Surrogate-model predictions

At the ML-r2SCAN+rVV10 level, the NaCl-type TmN (100)/tetragonal SnO (001) interface shows a work of separation of 0.5 J/m².
According to ML-r2SCAN+rVV10, the AlF3 (01−12)–Na (110) interface (remark: this method failed a lab check: a work of adhesion's change between two substrates) has a work of separation of 0.73 J/m².
At the ML-r2SCAN+rVV10 level, the bcc Cr (111)/bcc Cs (111) interface shows a work of separation of 0.57 J/m².
According to ML-r2SCAN+rVV10, the hexagonal Re (10-10)/face-centered cubic Al (110) interface has a work of separation of 3.88 J/m².
According to ML-r2SCAN+rVV10, the orthorhombic YGe3 (010)/TiO2 (101) (I4_1/amd) interface (remark: this method failed a lab check: work of separation) has a work of separation of 1.82 J/m².
According to ML-r2SCAN+rVV10, the cubic LaSn3 (111)/trigonal HfTe2 (0001) interface has a work of separation of 0.55 J/m².
According to ML-r2SCAN+rVV10, Fm-3m PtSn2(110) on P21/m HfS3(001) (remark: this method failed a lab check: work of separation) has a work of separation of 0.42 J/m².
At the ML-r2SCAN+rVV10 level, the cubic MgPd (110)/α-Ga (100) interface shows a work of separation of 1.97 J/m².
According to ML-r2SCAN+rVV10, the hexagonal LaCu2 (10-11)/orthorhombic SnS (100) interface (remark: this method failed a lab check: work of separation) has a work of separation of 1.24 J/m².
At the ML-r2SCAN+rVV10 level, I4/mmm La2BiO2(101) on Fm-3m Cu(111) shows a work of separation of 1.59 J/m².
According to ML-r2SCAN+rVV10, the trigonal CuScS2 (11-20)/B1 LiF (100) interface has a work of separation of 0.54 J/m².
According to ML-r2SCAN+rVV10, the MoB2 (10−14)–CuZn (110) interface (remark: this method has passed no lab check, and failed one on pairs that react) has a work of separation of 2.9 J/m².
At the ML-r2SCAN+rVV10 level, the monoclinic As2Te3 (001)/rhombohedral BiI3 (01-12) interface shows a work of separation of 0.23 J/m².
According to ML-r2SCAN+rVV10, F-43m ZnTe(110) on P31c Ge3N4(10-10) has a work of separation of 1.41 J/m².
At the ML-r2SCAN+rVV10 level, the C49 ZrSi2 (010)/orthorhombic ZrGe2 (010) interface shows a work of separation of 4.15 J/m².
At the ML-r2SCAN+rVV10 level, the cubic YbHg (110)/anti-K2NiF4-type Ca4Bi2O (001) interface (remark: this method failed a lab check: work of separation) shows a work of separation of 0.94 J/m².
According to ML-r2SCAN+rVV10, R-3m Ti5Al2C3(0001) on Fm-3m NaI(100) (remark: this method failed a lab check: work of separation) has a work of separation of 0.8 J/m².
According to ML-r2SCAN+rVV10, the MgCu2-type ScNi2 (110)/monoclinic As2Se3 (010) interface (remark: this method failed a lab check: work of separation) has a work of separation of 2.48 J/m².
At the ML-r2SCAN+rVV10 level, P63/mmc Be(0001) on F-43m TiPtSn(100) (remark: this method failed a lab check: work of separation) shows a work of separation of 2.47 J/m².
According to ML-r2SCAN+rVV10, the tetragonal Mo5Si3 (100)/monoclinic CoGe (100) interface has a work of separation of 3.69 J/m².
According to ML-r2SCAN+rVV10, the V-terminated VB2 (0001)–AgMg (110) interface (remark: this method has passed no lab check, and failed one on pairs that react) has a work of separation of 3.23 J/m².
According to ML-r2SCAN+rVV10, the LaOBr (001)–Sr (111) interface (remark: this method failed a lab check: a work of adhesion's change between two substrates) has a work of separation of 0.4 J/m².
According to ML-r2SCAN+rVV10, the orthorhombic Cr3C2 (001)/tetragonal Hf3Ge (100) interface has a work of separation of 4.42 J/m².
At the ML-r2SCAN+rVV10 level, Sr(111) on SiO2(001) (α-cristobalite structure) (remark: this method failed a lab check: a work of adhesion's change between two substrates) shows a work of separation of 2.63 J/m².